Estimates for ideal, clean interfaces

Within ML-estimated r2SCAN+rVV10, the Ni(111)/HfO2(001) (tetragonal zirconia type) interface (remark: this method failed a lab check: a work of adhesion's change between two substrates) is found to have a work of separation of 1.37 J/m².
ThNi2(10-10) [P6/mmm]/BaZnOS(010) [Cmcm] was studied in ML-estimated r2SCAN+rVV10 (remark: this method failed a lab check: work of separation), where its work of separation equals 1.28 J/m².
Within ML-estimated r2SCAN+rVV10, HfB2(10-11) [P6/mmm]/ThRh3(100) [Pm-3m] is found to have a work of separation of 5.22 J/m².
Imma Zn2SnO4(010) [spinel (110)] on Pm-3m CsPbBr3(110) was studied in ML-estimated r2SCAN+rVV10, where its work of separation equals 0.88 J/m².